# Learned estimates of DFT results for real and hypothetical materials (not calculations)

## SrPbSiO4 (P212121)
ML-r2SCAN results
static dielectric constant: 16.0

## Sr3Ga2N4 (Pnna)
ML-r2SCAN results
static dielectric constant: 20.0

## Ca3In2(PO4)4 (P21/c)
ML-r2SCAN and HSE06 results
static dielectric constant: 9.5

## H2Sc2CO2 (R-3m)
ML-PBEsol results
static dielectric constant: 20.1

## Ta(NH3)3F5 (P21/c)
ML-r2SCAN and r2SCAN+rVV10 results
static dielectric constant: 5.23

## InSnSiAs (R3m)
ML-r2SCAN and r2SCAN+rVV10 results
static dielectric constant: 15.3

## Ni2PtZrO6 (R3)
ML-r2SCAN+U and HSE06 results
static dielectric constant: 13.5

## Ba2AlIn2BiSe8 (Cmc2_1)
ML-r2SCAN and r2SCAN+rVV10 results
static dielectric constant: 17.2

## langasite-type Sr3Fe3TaSi2O14
ML-r2SCAN+U and HSE06 results
static dielectric constant: 17.7

## NaPaO2(CO3) (Pmn21)
ML-r2SCAN and HSE06 results
static dielectric constant: 9.5

## CuCrO4 (I4_1/amd)
ML-r2SCAN+U results
static dielectric constant: 11.5

## Ca4Al6O12(SO4) (I-4)
ML-r2SCAN results
static dielectric constant: 7.0

## HoCuS2 (Pnma)
ML-r2SCAN results
static dielectric constant: 14.5

## ZrP2S6 (Fdd2)
ML-r2SCAN and r2SCAN+rVV10 results
static dielectric constant: 7.2

## K2SnBr4 (P2_12_12)
ML-r2SCAN and r2SCAN+rVV10 results
static dielectric constant: 12.0

## LiBa2CuP2 (P-6m2)
ML-r2SCAN results
static dielectric constant: 20.3

## Rb2CO3 (P-62c)
ML-r2SCAN results
static dielectric constant: 5.81

## NiCr2ZrO6 (R3)
ML-r2SCAN+U and HSE06 results
static dielectric constant: 13.6

## Zn2Sn2SbP3 (C2)
ML-r2SCAN results
static dielectric constant: 14.6

## C11H17NO2 (P21)
ML-r2SCAN results
static dielectric constant: 3.64

## In2Ge2O7 (P1)
ML-r2SCAN and HSE06 results
static dielectric constant: 11.1

## Ag2BeSnSe4 (I-4)
ML-r2SCAN results
static dielectric constant: 10.9

## BaCu2O3 (P-3m1)
ML-r2SCAN results
static dielectric constant: 12.3

## CaI2Br4 (Imma)
ML-HSEsol results
static dielectric constant: 12.1